Estimates for ideal, clean interfaces

La₂TiO₅(100) (Pnma)/SrZnF₄(001) (I4₁/a) junction / surrogate r2SCAN+rVV10 / work of separation W_sep 1.4 J/m2
Zr₅Ge₃(101̄0) (P6₃/mcm)/YPd₃(100) (Pm3̄m) junction / surrogate r2SCAN+rVV10 / work of separation W_sep 4 J/m2
TiN(110) covered by Al(111) / surrogate r2SCAN+rVV10 (remark: this method has passed no lab check, and failed one on pairs that react) / work of separation W_sep 2.8 J/m2
Sc(0001) on LaB6(111) (calcium hexaboride structure) / surrogate r2SCAN+rVV10 (remark: this method has passed no lab check, and failed one on pairs that react) / work of separation W_sep 2.8 J/m2